A fitted model's guesses:

We ran ML-DFT-r2SCAN on amorphous Fe–Mg (79 at.% Fe and 21 at.% Mg) (remark: a learned potential made the glass) and found that its mass per unit volume is 6.08 g/cm³. When Sn2Rh4YLa in P-6m2, hexagonal is calculated with ML-DFT-r2SCAN, the plasma energy is 4.08 eV. When the (01-11) facet of Bi2S in P-3m1, trigonal is calculated with ML-r2SCAN+rVV10, the workfunction is 4.07 eV. When BaLu3MgGa3 in P4/m is calculated with ML-DFT-r2SCAN, the shear elastic modulus is 32.0 GPa. When Co4NdB in P6/mmm, hexagonal is calculated with ML-DFT-r2SCAN, the shear elastic modulus is 72 GPa. When vacancy-mediated titanium self-diffusion in GaTi2C in P6_3/mmc, hexagonal (path: the easiest) is calculated with ML-r2SCAN on a learned potential's paths, the activation energy for migration is 3.31 eV. We ran ML-r2SCAN+rVV10 with HSE06 band edges on a MoO2(010) [P2_1/c]/Nb2O5(100) [C2/c] stack (remark: this method failed a lab check) and found that its Schottky barrier height for electrons is 0.96 eV. When amorphous Ge–Se–S (19 at.% Ge, 43 at.% Se and 38 at.% S) is calculated with ML-r2SCAN with HSE06's shift (remark: a learned potential made the glass; this method failed a lab check), the predicted optical band gap E_g from the Tauc plot is 1.97 eV. We ran ML-r2SCAN+rVV10 on amorphous TeZnLaOx (Te:Zn:La = 51:27:22) (remark: a learned potential made the glass) and found that its mass per unit volume is 5.68 g/cm³. When a ScNi/CdSe(000-1) Schottky junction is calculated with ML-DFT-r2SCAN, the interfacial energy per unit area (γ_int) is -0.99 J/m^2. We ran ML-DFT-HSE06 on substitutional fluorine on the oxygen site in magnesium carbonate in R-3c, rhombohedral (remark: further charges may be stable) and found that its acceptor ionization energy (0/-) is 5.12 eV. We ran ML-r2SCAN with HSE06 band edges on a ScPd/AlGaAs2(110) Schottky junction (remark: this method failed a lab check) and found that its Schottky barrier height for electrons is 0.71 eV. We ran ML-r2SCAN+rVV10 on TaCuGe in Pnma, orthorhombic and found that its formation energy is -0.22 eV atom⁻¹. We ran ML-r2SCAN+U on Zn2CdF6 in C2/m, monoclinic and found that its average electron effective mass is 0.46 mₑ. When SnY2BaSe6 in Ima2, orthorhombic is calculated with ML-DFT-r2SCAN, the hole effective mass is 0.90 mₑ. We ran ML-r2SCAN+rVV10 with HSE06 band edges on P21/m ZrSe3(001) on P212121 GeF2(011), fit 2 and found that its VBO (ZrSe3 − GeF2) is 1.27 eV.